1. C2/m TaAs2(20-1) on R-3m Bi2Se3(0001): ML-r2SCAN+rVV10 with HSE06 band edges (remark: this method failed a lab check) electron Schottky barrier -0.63 eV
2. CuF7GaLi2 in No. 15, Cu_Ga–Ga_Cu double antisite, charge: 0: ML-r²SCAN formation energy of a close antisite pair 0.40 eV
3. CoMo3 (1 0 2) surface in No. 123: ML-r²SCAN surface energy per unit area 2.93 J m⁻²
4. ordered Bi2Se1.5S1.5 in No. 160: ML-r2SCAN+rVV10 average lattice thermal conductivity κ_L at 300 K without isotope scattering (Boltzmann transport equation, r2SCAN) 1.87 W m⁻¹ K⁻¹
5. BrDyI3In in No. 14: ML-r2SCAN+rVV10 hole effective mass m_p* 1.28 m0
6. P4SiSnZn2 in No. 82, Pd substitutional on Sn (Pd_Sn): ML-r2SCAN with HSE06 band edges (remark: further charges may be stable) (0/−1) CTL above the VBM 0.84 eV
7. HfNbTe4 in No. 10, Te_Nb–Nb_Te double antisite, charge: 0: ML-r²SCAN formation energy of a close antisite pair 3.72 eV
8. Pt (111)/lithium niobate-structured LiTaO3 (10−10) stack: ML-r2SCAN+rVV10 with HSE06 band edges electron Schottky barrier 2.26 eV
9. Ni3Sn4 deposited on Si (001), with segregated Ir: ML-r²SCAN interfacial energy γ 0.50 J m⁻²
10. fcc Pt, single indium impurity atom: ML-r²SCAN E_sol relative to the pure solute element -1.69 eV
11. 1L PtSe2/TiN (100) interface: ML-r2SCAN+rVV10 with HSE06 band edges (remark: this method failed a lab check) electron Schottky barrier 0.49 eV
12. CoCuIr2La8 in No. 10: ML-r²SCAN E_f -0.33 eV atom⁻¹
13. CsB3S5 in P212121, neutral S vacancy, S-rich: ML-r2SCAN+rVV10 formation energy 2.52 eV
14. LaV2O4 in I41/a: ML-r²SCAN average linear thermal expansivity at T = 300 K 6.5 ×10⁻⁶ K⁻¹
15. C2O2Tl in No. 12, C vacancy (V_C): ML-HSE06 (remark: further charges may be stable) (+1/0) CTL above the VBM 0.60 eV
16. double-layer V2Te3: ML-r2SCAN+rVV10 (remark: this method failed a lab check) work of separation 0.343 J m⁻²